Machine-learning estimates, not calculations

Formula & Space group & Case & Theory & Remark & Result \\
\hline
diamond (C) & - & ($\mathrm{I_{C}}$–$\mathrm{Ti_{C}}$) defect complex & ML-estimated hybrid DFT (HSE06) & shallow levels aren't counted & ε(1+/0) − E$_v$ 3.55 eV \\
anatase TiO$_2$ & #141 & ($\mathrm{V_{Ti}}$–$\mathrm{Mn_{i}}$) defect complex & ML-estimated hybrid DFT (HSE06) & shallow levels aren't counted & ε(2+/1+) − E$_v$ 1.22 eV \\
ZnTe & F-43m & La on Zn's site next to Sc on Zn's site & ML-hybrid DFT (HSE06) & - & pair binding energy (($\mathrm{La_{Zn}}$–$\mathrm{Sc_{Zn}}$)$^{••}$ from $\mathrm{La_{Zn}}^{•}$ + $\mathrm{Sc_{Zn}}^{•}$, isolated defects minus complex) -0.15 eV \\
ordered ferroelectric Hf$_{0.5}$Zr$_{0.5}$O$_2$ & #7 & Si hopping between interstitial positions, charge state 0 & ML-estimated hybrid DFT (HSE06) & - & migration barrier 1.3 eV \\
InGaZnO4 & P2/m & Ag on Ga's site next to Si on Ga's site, an ordered alloy & estimated hybrid DFT (HSE06) & - & pair binding energy (($\mathrm{Ag_{Ga}}$–$\mathrm{Si_{Ga}}$)$^{•}$ from $\mathrm{Ag_{Ga}}^{×}$ + $\mathrm{Si_{Ga}}^{•}$, isolated defects minus complex) 0.41 eV \\
Si & - & ($\mathrm{F_{i}}$–$\mathrm{Na_{i}}$) defect complex & estimated hybrid DFT (HSE06) & - & pair binding energy (neutral pair from neutral constituents, isolated defects minus complex) 1.5 eV \\
α-quartz SiO$_2$ & #154 & ($\mathrm{Re_{Si}}$–$\mathrm{Na_{i}}$) defect complex & ML-predicted hybrid DFT (HSE06) & shallow levels aren't counted & ε(2+/1+) − E$_v$ 3.06 eV \\
θ-Al$_2$O$_3$ & - & ($\mathrm{C_{i}}$–$\mathrm{Co_{i}}$) defect complex & ML-predicted hybrid DFT (HSE06) & shallow levels aren't counted & E$_c$ − ε(4+/3+) 5.96 eV \\
InP & - & ($\mathrm{As_{In}}$–$\mathrm{N_{P}}$) defect complex & ML-estimated hybrid DFT (HSE06) & shallow levels aren't counted & ε(2+/1+) − E$_v$ 0.27 eV \\
zircon-type HfSiO$_4$ & #141 & N hopping between interstitial positions, charge state -1 & ML-estimated DFT (r2SCAN) & - & migration barrier 1.27 eV \\
monoclinic ZrO2 & P21/c & Ga on Zr's site next to interstitial vanadium (V, which isn't a vacancy) & ML-hybrid DFT (HSE06) & - & pair binding energy (($\mathrm{Ga_{Zr}}$–$\mathrm{vanadium_{i}}$)$^{•}$ from $\mathrm{Ga_{Zr}}$′ + $\mathrm{vanadium_{i}}^{••}$, isolated defects minus complex) 1.18 eV \\
rhombohedral AlLaO$_3$ & #167 & Fe hopping between interstitial positions, charge state 0 & ML-estimated DFT (r2SCAN) & - & migration barrier 1.34 eV \\